Estimates from a network trained on simulations:

In(101)/1L-WSe₂ junction by ML-r²SCAN+rVV10 => energy per unit area to separate the interface into unrelaxed slabs 0.39 J m⁻²
TiS₂/1L-HfSe₂ junction by ML-r²SCAN+rVV10 => energy per unit area to separate the interface into unrelaxed slabs 0.24 J m⁻²
monolayer phosphorene on Tl(0001) by ML-r²SCAN+rVV10 => energy per unit area to separate the interface into unrelaxed slabs 0.54 J m⁻²
W(100)/1L-WSi₂N₄ junction by ML-r²SCAN+rVV10 => energy per unit area to separate the interface into unrelaxed slabs 1.07 J m⁻²
Co(10-10)/1L-GaTe junction by ML-r²SCAN+rVV10 => energy per unit area to separate the interface into unrelaxed slabs 1.02 J m⁻²
VTe₂/1L-MoSe₂ junction by ML-r²SCAN+rVV10 => energy per unit area to separate the interface into unrelaxed slabs 0.30 J m⁻²
CoSi₂(110)/1L-InSe junction by ML-r²SCAN+rVV10 => energy per unit area to separate the interface into unrelaxed slabs 0.61 J m⁻²
Cu(111)/1L-arsenene junction by ML-r²SCAN+rVV10 => energy per unit area to separate the interface into unrelaxed slabs 1.22 J m⁻²
Nb(100)/1L-HfSe₂ junction by ML-r²SCAN+rVV10 => energy per unit area to separate the interface into unrelaxed slabs 2.30 J m⁻²
AuIn₂(111)/1L-BiOBr junction by ML-r²SCAN+rVV10 => energy per unit area to separate the interface into unrelaxed slabs 0.28 J m⁻²
monolayer PtTe2 on PdBi2 by ML-r²SCAN+rVV10 => energy per unit area to separate the interface into unrelaxed slabs 0.46 J m⁻²
monolayer BiOI on Nb2CS2 by ML-r²SCAN+rVV10 => energy per unit area to separate the interface into unrelaxed slabs 0.26 J m⁻²
Ti₂CCl₂/1L-MoSSe (Se side down) junction by ML-r²SCAN+rVV10 => energy per unit area to separate the interface into unrelaxed slabs 0.29 J m⁻²
Y(10-10)/1L-SnO junction by ML-r²SCAN+rVV10 => energy per unit area to separate the interface into unrelaxed slabs 1.69 J m⁻²
monolayer α-In2Se3 (tetrahedral In down) on PdBi2 by ML-r²SCAN+rVV10 => energy per unit area to separate the interface into unrelaxed slabs 0.32 J m⁻²
monolayer antimonene on IrO2(110) by ML-r²SCAN+rVV10 => energy per unit area to separate the interface into unrelaxed slabs 2.43 J m⁻²
Cr(100)/1L-MoS₂ junction by ML-r²SCAN+rVV10 => energy per unit area to separate the interface into unrelaxed slabs 3.39 J m⁻²
monolayer Bi2Te3 on Mo(100) by ML-r²SCAN+rVV10 => energy per unit area to separate the interface into unrelaxed slabs 3.90 J m⁻²
monolayer GaSe on TiS2 by ML-r²SCAN+rVV10 => energy per unit area to separate the interface into unrelaxed slabs 0.25 J m⁻²
Ir(100)/1L-ZrSe₂ junction by ML-r²SCAN+rVV10 => energy per unit area to separate the interface into unrelaxed slabs 1.80 J m⁻²
NiTe₂/1L-MoTe₂ junction by ML-r²SCAN+rVV10 => energy per unit area to separate the interface into unrelaxed slabs 0.31 J m⁻²
NbS₂/1L-PdS₂ junction by ML-r²SCAN+rVV10 => energy per unit area to separate the interface into unrelaxed slabs 0.31 J m⁻²
Sb(01-12)/1L-Bi₂Se₃ junction by ML-r²SCAN+rVV10 => energy per unit area to separate the interface into unrelaxed slabs 0.34 J m⁻²
VS₂/1L-MoS₂ junction by ML-r²SCAN+rVV10 => energy per unit area to separate the interface into unrelaxed slabs 0.33 J m⁻²